Estimates for ideal, clean interfaces

Nb(110) deposited on B-terminated AlB2(0001)
functional: ML-r2SCAN+rVV10
remark: this method has passed no lab check, and failed one on pairs that react
work of separation: 5.07 J m-2

film of ZrTe2(0001) on cubic C(100)
functional: ML-r2SCAN+rVV10
remark: this method failed a lab check: work of separation
work of separation: 0.62 J m-2